Task: estimate the ML-HSE06 on a learned potential's paths result for Vac_K migration in K₅Cu₃O₄ [Cmcm, #63] (ion charge: 2, path: the easiest).
Answer: barrier height for migration 0.34 eV

Q: What does ML-HSE give for the (213̄0) surface of NaFeN [P6₃mc, #186] (from the bulk band edges)?
A: The ionization potential is 3.04 eV.

Task: estimate the ML-r²SCAN result for LiAgSc₂O₄ [P3̄m1, #164].
Answer: m_h* 2.32 m_e

Task: estimate the ML-optB86b-vdW result for HAsO₃ [P4₂/nnm, #134].
Answer: E_form -1.14 eV atom⁻¹

Q: What does ML-r²SCAN give for amorphous titanium hafnium strontium oxide (Hf/(Ti+Hf+Sr) = 0.32, Sr/(Ti+Hf+Sr) = 0.11) (remark: a learned potential made the glass)?
A: The ε(0) is 23.0.

Q: What does ML-r²SCAN give for TiAg₅ [C2/m, #12]?
A: The bulk modulus K is 109 GPa.

Task: estimate the ML-r2SCAN+rVV10 result for cubic Na₂Se(111)/trigonal SiO₂(011̄1) (remark: this method failed a lab check).
Answer: work of separation 0.74 J/m2

Task: estimate the ML-r2SCAN with HSE06 band edges result for a Ni_Ge center in ordered Ge₀.₄Si₀.₆Se [P1̄, #2] (in the growth limit that most favours this defect) (remark: further charges may be stable).
Answer: defect formation energy E^f for a mid-gap Fermi level 1.43 eV

Task: estimate the ML-r2SCAN+rVV10 result for Sr₂MgMoO₆ [I4̄c2, #120].
Answer: modulus of rigidity 79 GPa

Q: What does ML-r2SCAN+rVV10 give for rhombohedral La₄Ti₃O₁₂(0001)/tetragonal HfO₂(101) (remark: this method failed a lab check)?
A: The work of separation is 1.33 J/m2.

Task: estimate the ML-r2SCAN+rVV10 result for the (021) surface of Ra4As2Te [Cc].
Answer: surface energy per unit area 0.61 J/m2

Q: What does ML-r2SCAN+rVV10 give for C₁₄H₁₂F₂MgO₆ [P2₁/c, #14]?
A: The estimated band gap is 3.68 eV.

Task: estimate the ML-r2SCAN+rVV10 with HSE06 band edges result for a cubic ScAl₃(110)/monoclinic HfS₃(001) stack (remark: this method failed a lab check).
Answer: electron barrier height 0.14 eV

Q: What does ML-r²SCAN give for Ba₂PdTi₂ [P4/mbm, #127]?
A: The free-carrier plasma frequency is 1.88 eV.

Q: What does ML-r²SCAN give for LiAuF₄ [I4/mcm, #140] (remark: without LO-TO splitting)?
A: The highest-frequency Γ mode without LO–TO splitting is 594 cm-1.

Task: estimate the ML-DD-RSH-CAM result for a Sb_Sn center in Al₄SnO₇ [Pmn2₁, #31] (remark: further charges may be stable).
Answer: (+1/0) donor level above the valence band 4.04 eV

Task: estimate the ML-r2SCAN+rVV10 result for RbAgThSe₃ [Cmcm, #63] (absolute temperature 300 K).
Answer: isotope-pure lattice thermal conductivity (LTC) 1.47 W/(m K)

Q: What does ML-r²SCAN give for ZrOs on InP(110)?
A: The energy per unit interface area is 0.28 J/m2.

Q: What does ML-r²SCAN give for Rb2KHfOF5 [I4mm]?
A: The average electron effective mass is 0.54 m_e.

Task: estimate the ML-r2SCAN+U result for MnFeBaO5 [Pnma].
Answer: bulk modulus K 79 GPa

Task: estimate the ML-r²SCAN result for BaPtGe₂ [Cmcm, #63].
Answer: modulus of rigidity 33.7 GPa

Q: What does ML-r2SCAN+rVV10 give for rhombohedral B₆As(101̄1)/cubic InP(110) (remark: this method failed a lab check)?
A: The work of separation is 2.08 J/m2.

Q: What does ML-HSE give for TlCu₂Ge₂I₇Cl₂ [P2₁/m, #11]?
A: The estimated band gap is 2.54 eV.

Task: estimate the ML-r2SCAN+rVV10 result for L21 Co₂FeAl(111)/tetragonal TiAl₃(001) (remark: this method failed a lab check).
Answer: work of separation 4.66 J/m2

Q: What does ML-r2SCAN+rVV10 give for B₂₀H₁₁Br₂NO₂ [Pc, #7]?
A: The estimated band gap is 3.08 eV.

Task: estimate the ML-r²SCAN result for glassy HfAlZrOxNy (Hf:Al:Zr = 50:44:6, O:N = 30:70) (remark: a learned potential made the glass).
Answer: ε(0) 19.2

Task: estimate the ML-HSE06 + SOC result for In0.0625Ga0.9375As0.5P0.5/In0.3125Ga0.6875P on GaP0.625Sb0.375(001) (remark: this method failed a lab check).
Answer: barrier height for holes going from In₀.₀₆₂₅Ga₀.₉₃₇₅As₀.₅P₀.₅ to In₀.₃₁₂₅Ga₀.₆₈₇₅P 0.23 eV

Q: What does ML-r2SCAN+rVV10 give for ordered Sr₀.₅Ca₀.₅Zn₂As₂ [P1̄, #2] (absolute temperature 300 K)?
A: The isotope-pure lattice thermal conductivity (LTC) is 2.18 W/(m K).

Q: What does ML-r²SCAN give for amorphous Fe50B28Zr22 (remark: a learned potential made the glass)?
A: The material density is 6.88 g/cm^3.

Q: What does ML-r²SCAN give for MgSc/amorphous Al₂O₃, interfacial oxygen 7 nm⁻² (remark: a learned potential made the glass; this method failed a lab check)?
A: The effective work function (EWF) is 3.17 eV.

Task: estimate the ML-r2SCAN+rVV10 result for a bilayer of AgCN₂H₃ (remark: this method failed a lab check).
Answer: work of separation 0.357 J/m2

Task: estimate the ML model of a dielectric-dependent hybrid + SOC result for β-Al0.25In0.25Ga1.5O3/β-Al1.5Ga0.5O3 on β-Al0.5In0.5GaO3(001) (remark: this method failed a lab check).
Answer: barrier height for holes going from β-Al₀.₂₅In₀.₂₅Ga₁.₅O₃ to β-Al₁.₅Ga₀.₅O₃ 0.28 eV